compound & space group & system & theory & remark & result \\
\hline
Zr2CuSn4 & Cmcm & Cu and Sn on each other's sites, charge: 0 & ML-DFT-r2SCAN & - & E_f (close antisite pair) 1.26 eV \\
Pb(001) on IrSi(010) (MnP structure) & - & - & ML-r2SCAN+rVV10 & this method failed a lab check & work of separation (WoS) 1.76 J/m² \\
MgRh4Sn6 & I-42m, #121 & - & ML-DFT-r2SCAN & - & resistivity ρ at 300 K 50 micro-ohm cm \\
C23H12OP2 & C2, #5 & - & ML-r2SCAN+rVV10 & - & hole effective mass m_h* 8.1 m_0 \\
SiO2/HfO2 (amorphous, oxide dipole layer with Ga/Li = 75/25) & - & - & ML-DFT-r2SCAN & a learned potential made the glass; this method failed a lab check; the HfO2 is largely crystalline & V_th shift -0.296 V \\
tetragonal MoO2(100)/cubic MgSe2(100) interface & - & - & ML-r2SCAN+rVV10 with HSE06 band edges & this method failed a lab check & electron barrier height 2.05 eV \\
cubic NaF(100)/cubic ZrN(100) junction & - & - & ML-r2SCAN+rVV10 & this method failed a lab check & work of interfacial separation 0.64 J/m² \\
tetragonal Zr3GeO8(001)/rhombohedral CaSnF6(01-12) junction & - & - & ML-r2SCAN+rVV10 with HSE06 band edges & - & valence band offset (film relative to the substrate) 2.69 eV \\